Task: estimate the ML-r²SCAN result for a (11$\bar{2}$0) slab of KGeIO$_{6}$ in P312.
Answer: E$_{vac}$ − E$_{VBM}$ 7.15 eV

Q: What does ML-HSE give for N on O's site in Zn3Ta2O8 in R-3m (remark: further charges may be stable)?
A: The ε(0/-1) − E$_{v}$ is 1.91 eV.

Q: What does ML-r2SCAN+rVV10 with HSE06 band edges give for BiO$_{2}$(111) (C2/c) on Sr$_{2}$Nb$_{2}$O$_{7}$(010) (Cmc2$_{1}$)?
A: The ΔE$_{v}$ (BiO$_{2}$ relative to Sr$_{2}$Nb$_{2}$O$_{7}$) is 0.08 eV.

Task: estimate the ML-r2SCAN+rVV10 result for a (211) slab of PbRhBi$_{5}$Ca$_{3}$ in P4$_{2}$/mmc.
Answer: E$_{vac}$ − E$_{F}$ 3.83 eV